# ML estimates for possibly hypothetical materials

When amorphous Al51Fe31Zr18 oxide is calculated with ML-r2SCAN+rVV10 (remark: a learned potential made the glass), the density ρ is 4.24 g/cm³.
We ran ML-r2SCAN+rVV10 on NaCa4F10 (C2/m) (remark: without LO-TO splitting) and found that its top zone-centre optical mode is 420 1/cm.
We ran ML-r2SCAN+rVV10 with HSE06 band edges on La on Sr's site in Ba3Sr3Sb2N2 (P63/mmc) (remark: further charges may be stable) and found that its charge-state transition level (+/0) referenced to the VBM is 1.34 eV.
We ran ML-r2SCAN+rVV10 with HSE06 band edges on a selenium-site vacancy in LiInSnSe<sub>4</sub> (I-4) (remark: further charges may be stable) and found that its charge-state transition level (+/0) referenced to the VBM is 0.57 eV.
When a single Ba ↔ Sb site swap in Ba<sub>5</sub>Sb<sub>2</sub>AsO (Cmc2<sub>1</sub>) (charge: 0) is calculated with ML-r2SCAN, the antisite pair formation energy (nearby sites) is 3.37 eV.
We ran ML-r2SCAN+rVV10 on I4/mmm In(001) on P63/mmc Hf(0001) (remark: this method failed a lab check) and found that its work of separation per unit area is 2.62 J m⁻².
We ran ML-r2SCAN on an isolated Mn impurity in Al (P6<sub>3</sub>/mmc) and found that its heat of solution with respect to the pure elemental solute is -0.52 eV.
We ran ML-r2SCAN with HSE06 band edges on Cu on Sn's site in Cu2CdSnSe4 (I-42m) (in the growth that favours it most) (remark: further charges may be stable) and found that its defect formation enthalpy with the Fermi energy at midgap is 1.30 eV.
We ran ML-HSE06 on the (1 1 0) MgCo<sub>2</sub>O<sub>4</sub> surface (P4<sub>1</sub>22) (from the bulk band edges) and found that its VBM depth below vacuum is 6.42 eV.
When PtTiHf2Sb2 (P1) is calculated with ML-r2SCAN, the valence-band hole effective mass is 1.23 m_e.
When amorphous Al47Ta37Si16 oxide is calculated with ML-r2SCAN (remark: a learned potential made the glass), the energy of formation (E<sub>form</sub>) is -3.01 eV/atom.
We ran ML-r2SCAN+rVV10 on a Cd(10-10) contact to 1L GaTe and found that its unrelaxed work of separation W<sub>sep</sub> is 0.32 J m⁻².